These calculated values have been blurred a little, so none is exact

crystal, case, functional, remark, binding energy (positive if they attract) (N_O(-1) + v_Ga(-3) → N_O–v_Ga(-4)) [eV]
β-Ga2O3, complex of N substituting for O and a Ga vacancy, approximate HSE06, N_O–v_Ga(-4) may not be converged; N_O–v_Ga can rearrange into a lower defect; v_Ga can rearrange into a lower defect, -1.36